Surrogate-model predictions

crystal, functional, work of separation [J/m²]
I4/m Ta4N5(001) on Pm-3n W(100), surrogate r2SCAN+rVV10, 4.8